Estimates for ideal, clean interfaces

According to surrogate r2SCAN+rVV10, monoclinic TiO (201̄)/hexagonal Nb₃S₄ (101̄0) has a work of separation of 1.5 J m⁻².
At the surrogate r2SCAN+rVV10 level, hexagonal ZrB₂ (112̄0)/hexagonal Hf₃Al₃C₅ (0001) shows a work of separation of 3.2 J m⁻².
At the surrogate r2SCAN+rVV10 level, hexagonal Zr₅Si₃ (101̄0)/cubic Si (100) (remark: this method failed a lab check: work of separation) shows a work of separation of 3.4 J m⁻².
According to surrogate r2SCAN+rVV10, tetragonal NbPd₃ (001)/cubic PtSn₂ (111) has a work of separation of 2.6 J m⁻².